Note: every value here is a machine-learned estimate of the named method's result; none was calculated or measured. Some random noise has been added.

Based on ML-HSE06, the pair binding strength (energy by which the neutral pair lies below its separate neutral constituents) for Ga2O3 containing a single S atom replacing O and the Pt interstitial as nearest neighbours is estimated at about 0.0 eV.
Note that the ML-HSE06 defect-pair binding energy for one Fe atom in an interstitial position paired with the W interstitial at nearest-neighbour distance in CeO2 (remark: all defects neutral) is 0.61 eV.
The neutral complex binding energy for the nearest-neighbour configuration of Si substituting for O and a single Na interstitial in monoclinic HfO2, according to ML-HSE06, is 2.2 eV.
We consider the Au_Cu substitutional defect paired with Cl occupying one O site at nearest-neighbour distance in cuprite Cu2O, for which the ML-HSE06 pair binding energy (energy of the isolated neutral defects minus that of the neutral pair) is 1.8 eV.
The association energy (energy released on pairing, with all species neutral) for an extra C atom between lattice sites and the Si-on-O substitution side by side in polar orthorhombic HfO2, according to ML-HSE06, is about 2.3 eV.
Entry for the first-neighbour pair formed by the Ni-on-Hf substitution and a vacancy on the Hf sublattice in hafnon, HfSiO4: ML-HSE06 binding energy (energy released when two neutral defects form a neutral pair) = 1.1 eV.
With exchange and correlation described by ML-HSE06, the pair binding strength (energy by which the neutral pair lies below its separate neutral constituents) for the Na interstitial paired with the O vacancy at nearest-neighbour distance in wurtzite BeO is 3.9 eV.
Note on ZrO2 (P21/c) containing the Si_Zr substitutional defect and a single Ta interstitial as nearest neighbours: neutral-pair binding energy (positive when the pair is more stable than its separate neutral parts) with ML-HSE06 is 3.9 eV.
This section concerns the Cl interstitial in the first coordination shell of the C-on-O substitution in rutile GeO2, whose neutral complex binding energy in ML-HSE06 is 2.6 eV.
Evaluating the defect-pair binding energy (all species neutral, positive for attraction) for the nearest-neighbour pair of Ta at an interstitial site and one Au atom in an interstitial position in GaP with ML-HSE06 gives 1.2 eV.
For a system consisting of the Ni_i defect and Ge on the Ga sublattice in adjacent positions in the In0.5Ga0.5As, with In and Ga in alternate (001) planes (the real alloy is mostly random) lattice, the ML-HSE06 pair stabilization energy (energy saved by combining two neutral defects into a neutral complex) is 0.5 eV.
Based on ML-HSE06, the binding energy (energy released when two neutral defects form a neutral pair) for zinc-blende GaAs with an interstitial Ti atom sitting right next to interstitial Zr is estimated at 1.1 eV.
The ML-HSE06 value of the binding energy (drop in energy from two distant neutral defects to one neutral pair) for a single Li atom replacing Si paired with a single Zr interstitial at nearest-neighbour distance in 3C-SiC is about 8.3 eV.
The value we adopt for the ML-HSE06 pair binding energy (energy of the isolated neutral defects minus that of the neutral pair) of a defect pair in zinc-blende AlAs with one Se atom in place of a host As atom next to one H atom in an interstitial position is 0.4 eV.
For a pair of adjacent defects in zinc-blende AlAs comprising the Cu_Al substitutional defect and the H-on-As substitution, the defect binding energy (pair and separate parts all uncharged, positive means bound) at the ML-HSE06 level of theory is 1.5 eV.
Modelling a single W atom replacing N immediately neighbouring the Ta_i defect in orthorhombic Si2N2O with ML-HSE06, one finds that the pair binding energy (energy of the isolated neutral defects minus that of the neutral pair) is 4.4 eV.
ML-HSE06 predicts the binding energy (drop in energy from two distant neutral defects to one neutral pair) for a pair of adjacent defects in Si2N2O comprising O at an interstitial site and an extra Sc atom between lattice sites to be 4.94 eV.
